Compound & Symmetry & Theory & Refractive index at 589 nm (across c) \\
\hline
BiGeSe3 & R-3 & ML-r2SCAN+rVV10 shifted to the HSE06 gap & 4.4 \\
LiBO$_2$ & I4$_1$/amd & ML-r2SCAN shifted to the HSE06 gap & 1.7 \\
Ca12Ta9O20H29 & I4/m & ML-r2SCAN shifted to the HSE06 gap & 2.2 \\
Sr$_2$AcBiO$_6$ & R3 & ML-r2SCAN shifted to the HSE06 gap & 2.0 \\
Y$_7$FeF$_{12}$ & R$\bar{3}$ & ML-r2SCAN+rVV10 shifted to the HSE06 gap & 2.3 \\
Ac$_2$MgPbO$_6$ & R$\bar{3}$ & ML-r2SCAN+U shifted to the HSE06 gap & 2.1 \\
Cr$_3$RhS$_6$ & R$\bar{3}$ & ML-r2SCAN+rVV10 shifted to the HSE06 gap & 3.8 \\
GaGeSe & R$\bar{3}$m & ML-r2SCAN+rVV10 shifted to the HSE06 gap & 3.3 \\